Machine-learning estimates, not calculations

| formula | symmetry | case | theory | remark | result |
|---|---|---|---|---|---|
| HfO2 | Pca21 | W on Hf's site next to Y on Hf's site | ML-estimated HSE06 | shallow levels aren't counted | donor level (+/0) above Ev 3.18 eV |
| 4H-carborundum | - | Cl_C–Fe_Si | ML-estimated HSE06 | - | complex binding energy for neutral pair from neutral constituents (> 0 is attractive) 3.8 eV |
| α-quartz silicon dioxide | P3₂21, No. 154 | Al_Si–V_Si | ML-predicted HSE06 | shallow levels aren't counted | double acceptor level (−/2−) above Ev 4.63 eV |
| w-aluminium nitride | - | manganese incorporated on the aluminum sublattice paired with a vanadium interstitial defect | ML-estimated HSE06 | shallow levels aren't counted | acceptor level (0/−) below Ec 0.91 eV |
| germanium-I | - | Mg_Ge–P_Ge | estimated HSE06 | - | complex binding energy for (Mg_Ge-P_Ge)′ formed from Mg_Ge′′ + P_Ge• (> 0 is attractive) 1.09 eV |
| HfZrO4 | Pc | Ta on Hf's site next to W on Hf's site, an ordered alloy | ML-estimated HSE06 | shallow levels aren't counted | triple donor level (3+/2+) above Ev 3.03 eV |
| zinc blende Si₀.₅Ge₀.₅ | F4̄3m, No. 216 | B_Ge–P_Si, ordered alloy | estimated HSE06 | - | complex binding energy for (B_Ge-P_Si)× formed from B_Ge′ + P_Si• (> 0 is attractive) 0.23 eV |
| wurtzite gallium(III) nitride | - | Cd_Ga–Coᵢ | surrogate HSE06 | - | complex binding energy for (Cd_Ga-Coᵢ)• formed from Cd_Ga′ + Coᵢ•• (> 0 is attractive) 1.3 eV |
| gallium(III) antimonide-I | - | Na_Ga–Zn_Ga | estimated HSE06 | - | complex binding energy for (Na_Ga-Zn_Ga)′′ formed from Na_Ga′ + Zn_Ga′ (> 0 is attractive) -0.11 eV |
| zinc-blende GaAs | F-43m | Cd on Ga's site next to Cu on Ga's site | estimated HSE06 | - | complex binding energy for (Cd_Ga-Cu_Ga)′ formed from Cd_Ga′ + Cu_Ga× (> 0 is attractive) 0.07 eV |
| monoclinic ZrO2 | P21/c | Al on Zr's site next to a vacancy of Zr | estimated HSE06 | shallow levels aren't counted | transition level (−/3−) above Ev 2.06 eV |
| zircon-type hafnium orthosilicate | - | N_O–Kᵢ | ML-estimated HSE06 | - | complex binding energy for (N_O-Kᵢ)× formed from N_O′ + Kᵢ• (> 0 is attractive) 0.72 eV |